Machine-learning estimates, not calculations

We ran ML-predicted r²SCAN+rVV10 on Rh(111)/PtSi(111) (MnP structure) (remark: this method has passed no lab check, and failed one on pairs that react) and found that its work of separation W_sep is 3.84 J/m².

We ran ML-predicted r²SCAN+rVV10 on a 4H SiC(0001)B/P63/mmc K3Sb(10-10) junction and found that its work of separation W_sep is 1.4 J/m².

When a P42/mnm MoO2(101)/Fm-3m CaO(100) junction is calculated with ML-predicted r²SCAN+rVV10 (remark: this method failed a lab check: work of separation), the work of separation W_sep is 1.14 J/m².

When Fm-3m Cu(100) on R-3m RbErO2(10-14) is calculated with ML-predicted r²SCAN+rVV10 (remark: this method failed a lab check: work of separation), the work of separation W_sep is 0.91 J/m².